Estimates, from a fitted model

For each compound: ML-estimated refractive index; ML-estimated forbidden gap [electron volts]; ML-estimated indentation hardness [HV]
LiTbW3O8: 2.40 1.48 1048
La2ZnSe4: 2.79 1.99 262
K4Nb2FeNiF19: 1.47 3.46 198
Cr2O2F3: 2.01 1.73 785
F2H6N2Zn: 1.48 6.07 161
Zr0.8Y0.2O1.9: 2.13 5.06 1409
Fe0.975Mn0.018Mg0.0049Cr0.0001Ca0.002CO3: 1.83 3.40 350
Tl2CoW2O14H12: 1.84 2.83 157
NaBH2CO5 [Imma, #74]: 1.50 6.70 225
MnSbBrO2: 2.17 2.77 196
Na3TbBr7Cl: 1.73 4.03 59
RbNiI3: 2.11 1.48 89
Sr2CdP2(H2O5)2 [P-1, #2]: 1.66 5.48 321
MgHCl: 1.75 5.63 147
Mg3Sc2Si3O12: 1.77 6.53 1322
FeInO6Te [P-31c, #163]: 2.16 2.33 853
Fe2H6: 2.50 2.78 547
Ti0.6Hf0.4SnO4: 2.19 3.57 1075
SiVHBeO5: 1.78 2.83 1157
LaZn3N3: 2.92 1.49 774
In0.12Ga0.88As: 3.45 1.23 616
K2PdS2: 2.36 1.72 175
NaBeCl3(K2O)2: 1.54 5.01 142
Sr3Si6O9N4: 1.74 5.89 951
NaTa2InO7: 2.08 3.98 901
Tm5Mn3Ni8Sb7: 3.98 0.22 461
Sr3Tl2Fe2Br14: 1.99 2.26 83
H2Mg2(SO4)3 [P213, #198]: 1.54 8.00 329
Mg0.14Zn0.21Sr0.33Ba0.32F2: 1.48 8.38 253
SbBr5: 2.21 2.19 56
Fe2InN3: 3.63 0.69 693
Rb2V2CuP1.98As0.02O12: 1.80 2.20 507